Task: estimate the ML-r2SCAN+rVV10 result for Ta4BTe5 [C2/m].
Answer: vibrational free energy at 50 K 32.1 meV/atom

Task: estimate the ML-r2SCAN+rVV10 result for the lithium tin phosphide LiSnP [P-1].
Answer: vibrational free energy at 50 K 37.7 meV/atom

Q: What does ML-DFT-r2SCAN give for Cu2VSiSe4 [Pmn21]?
A: The vibrational free energy at 50 K is 32.6 meV/atom.

Q: What does ML-DFT-r2SCAN give for MgCu2TeO6 [C2/c]?
A: The vibrational free energy at 50 K is 69.3 meV/atom.

Task: estimate the ML-r2SCAN+rVV10 result for the lithium copper tantalum sulfide Li2CuTaS4 [P-42m].
Answer: vibrational free energy at 50 K 43.8 meV/atom

Task: estimate the ML-r2SCAN+rVV10 result for Ca2GaAsSe5 [P-1].
Answer: vibrational free energy at 50 K 26.0 meV/atom

Q: What does ML-DFT-r2SCAN give for CdCrTeO6 [P-31c]?
A: The vibrational free energy at 50 K is 71.9 meV/atom.

Q: What does ML-DFT-r2SCAN give for La2CuInTe5 [Pnma]?
A: The vibrational free energy at 50 K is 16.5 meV/atom.

Task: estimate the ML-r2SCAN+rVV10 result for CrN2F2 [P-3m1].
Answer: vibrational free energy at 50 K 78.2 meV/atom

Q: What does ML-r2SCAN+rVV10 give for Hf3Cd2NiSeS7 [P1]?
A: The vibrational free energy at 50 K is 35.1 meV/atom.

Q: What does ML-DFT-r2SCAN give for AlZr3C2 [P63/mmc]?
A: The vibrational free energy at 50 K is 57.5 meV/atom.

Task: estimate the ML-DFT-r2SCAN result for the thulium mercury sulfide Tm2HgS4 [Fd-3m].
Answer: vibrational free energy at 50 K 31.1 meV/atom